{"compound": "In0.625Ga0.375P/GaAs0.9375P0.0625 on InP(001)", "method": "ML-HSE06 + SOC", "remark": "this method failed a lab check", "conduction band offset ΔEc (positive if lower in In₀.₆₂₅Ga₀.₃₇₅P) [eV]": -0.2}
{"compound": "ZrTe₃(001)/LaP(100) interface", "method": "ML-r2SCAN+rVV10 with HSE06 band edges", "remark": "this method failed a lab check", "n-SBH [eV]": 0.1}
{"compound": "crystalline AuNb electrode on amorphous Al₂O₃", "method": "ML-r2SCAN", "remark": "a learned potential made the glass", "unrelaxed work of separation [J/m²]": 2.2}
{"compound": "Fm-3m ScSb(100) on Pmc21 AlGaN2(110) [wurtzite (10-10)], fit 2", "method": "ML-r2SCAN+rVV10 with HSE06 band edges", "remark": "this method failed a lab check", "n-SBH [eV]": 1.7}
{"compound": "Te impurity in Rh at T = 600 K", "method": "ML-r2SCAN", "grain-boundary segregation free energy ΔG_seg [eV]": -0.9}
{"compound": "orthorhombic Pr₂SrO₄", "space_group": "Pnma, #62", "method": "ML-GW (G0W0 from r2SCAN)", "remark": "4f levels left out", "estimated Eg [eV]": 5.4}
{"compound": "WC(10-10)/Ca₂PI(10-11) interface", "method": "ML-r2SCAN+rVV10 with HSE06 band edges", "remark": "this method failed a lab check", "n-SBH [eV]": 1.6}
{"compound": "KC6HO4F2·2H2O", "space_group": "P21/c", "method": "ML-r2SCAN+rVV10", "estimated Eg [eV]": 2.8}
{"compound": "amorphous Zn38Ge29W25Ga8 oxide", "method": "ML-r2SCAN", "remark": "a learned potential made the glass", "total dielectric constant (electronic + ionic)": 10}
{"compound": "monoclinic NpSc₂K₂S₆", "space_group": "C2/m, #12", "system": "temperature: 300", "method": "ML-r2SCAN+rVV10", "mean κ_lat at 300 K with no phonon–isotope scattering (r2SCAN phonon BTE) [W/(m·K)]": 3.2}
{"compound": "rhombohedral CrCd₂BiO₆", "space_group": "R3, #146", "system": "at a temperature of 300 K", "method": "ML-r2SCAN+U", "isotopically pure lattice thermal conductivity [W/(m·K)]": 4}
{"compound": "monoclinic ZrPrCl₇", "space_group": "P2₁/c, #14", "method": "ML-r2SCAN+rVV10", "modulus of rigidity [GPa]": 11}